Estimated by a model fitted to DFT

surrogate r2SCAN+rVV10 run on Mo3Si(110)/UO3(110) (remark: this method failed a lab check: work of separation) finished: work of separation = 2.52 J/m²
surrogate r2SCAN+rVV10 run on YCu5(11-21)/Sb(01-15) finished: work of separation = 2 J/m²